ML-r2SCAN+rVV10 predicts that Ag2HfSe3 [P21/m] has a longitudinal sound velocity of 2.90 km s⁻¹. ML-r2SCAN predicts that Ba2Ir2InSn3 [Cm] has a longitudinal sound velocity of 3.36 km s⁻¹. ML-r2SCAN+rVV10 gives CaIn3Bi4 [C2/m] a longitudinal sound velocity of 2.55 km s⁻¹. ML-r2SCAN predicts that FrKSnO3 [C2/c] has a longitudinal sound velocity of 3.50 km s⁻¹.